Surrogate-model predictions

| compound | symmetry | system | method | remark | result |
|---|---|---|---|---|---|
| polar orthorhombic HfO2 | Pca2_1 | V_O-B_Hf | ML-estimated hybrid DFT (HSE06) | shallow levels aren't counted | (−2/−3) charge transition level above the VBM 5.29 eV |
| 3C-SiC | F-43m | Al on Si's site next to Be on Si's site | ML-predicted hybrid DFT (HSE06) | shallow levels aren't counted | (−1/−2) charge transition level above the VBM 0.92 eV |
| AlN | - | Si_N-Si_Al | surrogate hybrid DFT (HSE06) | - | Eb (energy cost of separating the pair) for (Si_Al-Si_N)^+4 from Si_Al^+1 + Si_N^+3 -0.65 eV |
| zinc-blende ZnS | F-43m | F_i-Cr_i | surrogate hybrid DFT (HSE06) | shallow levels aren't counted | (+1/0) charge transition level below the CBM 1.88 eV |